Estimates for ideal, clean interfaces

Formula & Theory & Remark & Ideal work of separation [J/m²] \\
\hline
bcc Cs(100)/orthorhombic Zn₂SnO₄(001) [spinel (100)] junction & surrogate r2SCAN+rVV10 & this method failed a lab check: work of separation & 0.93 \\